crystal & method & remark & gravimetric density [g/cm^3] \\
\hline
amorphous Mg90Ba10 oxynitride with 60% N & ML-r2SCAN+rVV10 & a learned potential made the glass & 3.23 \\
amorphous Sn63Sb37 oxide & ML-r2SCAN+rVV10 & a learned potential made the glass & 6.25 \\
a-Hf$_{0.69}$Si$_{0.23}$Mg$_{0.08}$O$_{0.77}$N$_{0.77}$ & ML-r2SCAN+rVV10 & a learned potential made the glass & 8.15 \\
a-TiO$_{2}$-ZrO$_{2}$ (molar ratio 79:21) & ML-r2SCAN+rVV10 & a learned potential made the glass & 4.30 \\